# Predictions of a model fitted to DFT for known or invented materials (not first-principles results)

We ran ML-r2SCAN+rVV10 on C$_{10}$Br$_{10}$InN$_{11}$ (Cmc2$_1$, No. 36) and found that its hole effective mass is 10 m0.
When a-Sc$_2$Ti$_2$O$_7$ on tungsten disulfide monolayer is calculated with ML-r2SCAN with hybrid band edges (remark: a learned potential made the glass; this method failed a lab check), the electron tunneling barrier is 0.9 eV.
We ran ML-DFT-HSE06 on a-SiO$_2$–Al$_2$O$_3$–La$_2$O$_3$ (71 mol% SiO$_2$, 21.3 mol% Al$_2$O$_3$, 7.7 mol% La$_2$O$_3$) (remark: a learned potential made the glass) and found that its estimated E$_{gap}$ (incl. tail states) is 5.6 eV.
When Re migration by the vacancy mechanism in LiAgRe2O8 (I-4) (charge: 2, path: the easiest) is calculated with ML-HSE06 on a learned potential's paths, the migration barrier is 1.8 eV.